Estimated by a model fitted to DFT

ML-predicted HSE06 hybrid DFT gives a vanadium interstitial defect paired with In substituting for Hf in monoclinic HfO₂ in No. 14 a complex binding energy (In_Hf¹⁻ + vanadiumᵢ¹⁻ ⇌ (In_Hf–vanadiumᵢ)²⁻, positive if bound) of 0.17 eV. ML-HSE06 hybrid DFT predicts that Hf on Al's site next to Nb on Al's site in alpha-Al2O3 in R-3c has a complex binding energy (Hf_Al¹⁺ + Nb_Al⁰ ⇌ (Hf_Al–Nb_Al)¹⁺, positive if bound) of 0.72 eV.